These calculated values have been blurred a little, so none is exact

According to approximate HSE, In on Hf's site next to Mg on Hf's site in monoclinic HfO2 (P21/c) has an association energy (energy cost of separating the pair) for (In<sub>Hf</sub>–Mg<sub>Hf</sub>)[3-] from In<sub>Hf</sub>[-] + Mg<sub>Hf</sub>[2-] of -0.28 eV.